Machine-learning estimates, not calculations

YZn(110) on a SrWO4(101) substrate was studied in surrogate r2SCAN+rVV10 (remark: this method failed a lab check: work of separation), where its separation work equals 1.22 J m-2.